These calculated values have been blurred a little, so none is exact

At the approximate HSE06 level, one W atom in place of a host Hf atom paired with one Ca atom in place of a host Hf atom at nearest-neighbour distance in monoclinic HfO2 (P21/c) (remark: the host may rearrange around Ca_Hf–W_Hf(+3); the host may rearrange around Ca_Hf(0)) shows an energy gain upon Ca_Hf(0) + W_Hf(+2) + h⁺ → Ca_Hf–W_Hf(+3) of 0.86 eV.
At the approximate r2SCAN level, Na_i carrying total charge +1 in Al2O3 (R-3c) (corundum) shows a kinetic barrier to long-range diffusion (within the (0 0 1) plane) of 3.12 eV.
According to approximate HSE06, C on Ga's site next to O on N's site in wurtzite GaN has a neutral binding energy of 1.4 eV.